These calculated values have been blurred a little, so none is exact

monoclinic HfO2 (space group P21/c, monoclinic), F replacing O adjacent to Sc replacing Hf | approximate hybrid DFT (HSE06) | pair binding energy (positive if bound) for F_O^+ + Sc_Hf^- ⇌ (F_O–Sc_Hf)^0 0.78 eV